compound, method, unrelaxed work of separation W_sep [J/m2]
Zn(101̄0)–monolayer TiS₃ interface, ML-r2SCAN+rVV10, 0.45
Zr(0001)–monolayer ZrSe₂ interface, ML-r2SCAN+rVV10, 2.46
Pt(111)–monolayer MoSi₂N₄ interface, ML-r2SCAN+rVV10, 0.55
monolayer GeSe on TiC(100), ML-r2SCAN+rVV10, 0.90
NiAl(110)–monolayer antimonene interface, ML-r2SCAN+rVV10, 1.08
ZrC(100)–monolayer BiOBr interface, ML-r2SCAN+rVV10, 0.38
IrTe₂–monolayer BiOBr interface, ML-r2SCAN+rVV10, 0.23
CoSi₂(110)–monolayer Sb₂Te₃ interface, ML-r2SCAN+rVV10, 1.19
monolayer α-In2Se3 (tetrahedral In down) on Mg(0001), ML-r2SCAN+rVV10, 1.00
monolayer BiOCl on Ti(0001), ML-r2SCAN+rVV10, 5.40
Au(100)–monolayer HfSe₂ interface, ML-r2SCAN+rVV10, 0.66
Rh(100)–monolayer WS₂ interface, ML-r2SCAN+rVV10, 1.66
Bi(0001)–monolayer α-In₂Se₃ (tetrahedral In down) interface, ML-r2SCAN+rVV10, 0.24
NiTe₂–monolayer GaTe interface, ML-r2SCAN+rVV10, 0.25
Ni(111)–monolayer BiOBr interface, ML-r2SCAN+rVV10, 0.53
Sn(101)–monolayer BiOBr interface, ML-r2SCAN+rVV10, 0.26
Pb(111)–monolayer PbI₂ interface, ML-r2SCAN+rVV10, 0.25
TaN(100)–monolayer InSe interface, ML-r2SCAN+rVV10, 2.59
Ni(100)–monolayer SnS₂ interface, ML-r2SCAN+rVV10, 5.74
Pt₃Sn(111)–monolayer MoTe₂ interface, ML-r2SCAN+rVV10, 1.14
TiN(100)–monolayer α-In₂Se₃ (octahedral In down) interface, ML-r2SCAN+rVV10, 1.04
NbN(100)–monolayer WSe₂ interface, ML-r2SCAN+rVV10, 0.89
NiSi₂(111)–monolayer PdSe₂ interface, ML-r2SCAN+rVV10, 1.84
TiTe₂–monolayer ZrS₂ interface, ML-r2SCAN+rVV10, 0.26
Ga(010)–monolayer GaTe interface, ML-r2SCAN+rVV10, 0.41
monolayer antimonene on Sc(0001), ML-r2SCAN+rVV10, 3.53
monolayer PtS2 on 1T-TaSe2, ML-r2SCAN+rVV10, 0.29
Pt(111)–monolayer BiOCl interface, ML-r2SCAN+rVV10, 0.46
monolayer WSSe (S side down) on Ni(111), ML-r2SCAN+rVV10, 1.26
Cu(100)–monolayer WSi₂N₄ interface, ML-r2SCAN+rVV10, 0.48
PtTe–monolayer ZrNCl interface, ML-r2SCAN+rVV10, 0.23
monolayer ZrSe2 on AuIn2(111), ML-r2SCAN+rVV10, 0.57